Estimated by a model fitted to DFT

cubic BaNbO3(110)/rhombohedral Ba3V2O8(01-12) interface / ML-predicted r2SCAN+rVV10 (remark: this method failed a lab check: work of separation) / work of separation 1.36 J/m2
P63/mmc MnBi(10-10) on Pm-3m FeRh(111) / ML-predicted r2SCAN+rVV10 / work of separation 2.37 J/m2
orthorhombic Sr2Ta2O7(010)/cubic KI(110) interface / ML-predicted r2SCAN+rVV10 / work of separation 0.41 J/m2
rhombohedral Zr3O(0001)/cubic ScNi2(111) interface / ML-predicted r2SCAN+rVV10 / work of separation 4.51 J/m2
AgMg(110)/IrSi(011) (MnP type) interface / ML-predicted r2SCAN+rVV10 (remark: this method has passed no lab check, and failed one on pairs that react) / work of separation 2.49 J/m2
orthorhombic TaB(001)/monoclinic As2S3(010) interface / ML-predicted r2SCAN+rVV10 (remark: this method failed a lab check: work of separation) / work of separation 2.36 J/m2
hexagonal YSi2(11-20)/rhombohedral CrI3(0001) interface / ML-predicted r2SCAN+rVV10 (remark: this method failed a lab check: work of separation) / work of separation 0.58 J/m2
P6/mmm LaZn5(0001) on P63/mmc Ru(0001) / ML-predicted r2SCAN+rVV10 / work of separation 4.09 J/m2
orthorhombic AuSn4(010)/tetragonal TbAsO4(110) interface / ML-predicted r2SCAN+rVV10 (remark: this method failed a lab check: work of separation) / work of separation 0.44 J/m2
monoclinic TaS3(10-1)/rhombohedral RbTmO2(10-14) interface / ML-predicted r2SCAN+rVV10 (remark: this method failed a lab check: work of separation) / work of separation 0.57 J/m2
rhombohedral SmSI(0001)/hexagonal ZnS(0001)B interface / ML-predicted r2SCAN+rVV10 / work of separation 0.19 J/m2
cubic TbAs(100)/orthorhombic NiGe(011) interface / ML-predicted r2SCAN+rVV10 / work of separation 1.33 J/m2